Predictions of a model fitted to DFT for known or invented materials:

At the ML-r²SCAN+rVV10 level, monoclinic Nb₂Se(001) on a columbite MgNb₂O₆(010) substrate, coincidence cell 2 (remark: this method failed a lab check) shows an interface separation energy of 0.97 J m-2.

At the ML-r²SCAN+rVV10 level, cubic ScPd₃(100) on a rhombohedral GeTe(112̄0) substrate (remark: this method failed a lab check) shows an interface separation energy of 2.32 J m-2.

At the ML-r²SCAN+rVV10 level, cubic LaRh₂(100) on a hexagonal WN(101̄0) substrate (remark: this method failed a lab check) shows an interface separation energy of 2.70 J m-2.

At the ML-r²SCAN+rVV10 level, wurtz-stannite Cu₂MgSiS₄(010) on a tetragonal Ta₅Si₃(110) substrate (remark: this method failed a lab check) shows an interface separation energy of 2.25 J m-2.